Estimates, from a fitted model

# ML-estimated room-temperature thermal conductivity [W/(m K)]; ML-estimated Debye characteristic temperature [K]; ML-estimated average atomic volume [Å³ per atom]; ML-estimated formation enthalpy per atom [eV/atom]
B2SO2 is 10.1, 304, 16.53, -1.89
MgNi2O3 is 15.7, 662, 9.20, -1.87
ZnSnP1.86As0.14 is 5.1, 354, 22.8, -0.30
LiHfSe2 is 9.3, 252, 19.58, -1.55
cubic Ni0.15Co0.85P3 [Im-3, No. 204] is 17.1, 630, 14.19, -0.43
Hf0.41Ti0.59Se2 is 2.83, 212, 22.9, -1.30
orthorhombic CsGdBeS3 [Cmcm, No. 63] is 1.23, 231, 25.4, -1.84
HfSi0.0552Sn0.8648Te is 11.8, 264, 23.7, -0.71
Ba3.6Sr0.4PtO6 is 1.38, 297, 17.13, -2.44
hexagonal Zn0.35Mg0.65Se [P6_3mc, No. 186] is 3.68, 259, 24.7, -1.27
SnPd3Rh is 21.6, 284, 15.21, -0.43
hexagonal Mg0.7Cu0.3O [P6_3mc, No. 186] is 8.0, 646, 9.56, -2.40
BaZn3Se4 is 1.18, 239, 25.2, -1.21
ScLiF4 is 5.3, 493, 11.19, -3.93
Nb4SiS4 is 3.45, 374, 17.84, -1.10
ScRhSb [F-43m] is 11.3, 289, 19.16, -1.04